Approximate values: calculated results with some random noise added.

The E$_b$(sol–vac) (attraction positive) that approximate r2SCAN meta-GGA assigns to Pt migration by the vacancy mechanism in Ir (Fm-3m, fcc, on Ir's site, paired with a vacancy of Ir) is about 0.2 eV.
Checked the approximate r2SCAN with HSE06 band edges Schottky barrier to the valence band for AlP(001) with a CoSi$_2$ overlayer (remark: this method failed a lab check: a barrier's change between two contacts on one III–V crystal; this method failed a lab check: a barrier's change between two nitrides or other such compounds on Si or Ge) and got about 0.84 eV.
Estimated conduction band offset of In$_{0.0625}$Al$_{0.9375}$P with respect to GaAs$_{0.1875}$P$_{0.8125}$ for GaAsP (P fraction 0.8125)/InAlP (In fraction 0.0625), (001) orientation, at the in-plane lattice constant of GaAs$_{0.1875}$P$_{0.8125}$ (approximate HSE06 + SOC): -0.62 eV.
Evaluating the ΔΦ$_{Bn}$ for substitutional P on Si site 6 (4 Ti and 3 Si neighbours) in plane 1 of the a-Ti$_{0.50}$Si$_{0.50}$/Si contact (wide sample 4) with approximate r2SCAN (VASP, relaxed, k points: 3) gives -0.03 eV.
If approximate HSE06 hybrid DFT is used for Ga$_{Hf}$–N$_{O}$ in ordered Hf$_{0.5}$Zr$_{0.5}$O$_2$ (Pc, an ordered alloy), the resulting binding energy E$_b$ (isolated defects minus complex) for neutral defects is about 2.04 eV.
For the barrier to long-range migration in three dimensions for the Cd–vacancy pair moving on the Zn sublattice in ZnSe (q=-2), the approximate r2SCAN meta-GGA value is about 1.44 eV.
For a Dy(10$\bar{1}$1)/Sr$_2$Sn(101) stack (remark: this method failed a lab check: a barrier's change between two metals on one substrate; 4f levels left out), we find the approximate r2SCAN+rVV10 with HSE06 band edges Schottky barrier to the valence band to be 0.3 eV.
For C2/m Ga2O3(100) on F-43m ZnSe(110), the approximate r2SCAN+rVV10 with HSE06 band edges valence band offset of Ga$_2$O$_3$ with respect to ZnSe is about -2.3 eV.
Going by approximate HSE06 hybrid DFT, the binding energy E$_b$ (isolated defects minus complex) for neutral defects for In$_{Ga}$–Mg$_{Ga}$ in GaN (remark: a level of In_Ga–Mg_Ga(0) may be missing) should be 0.3 eV.
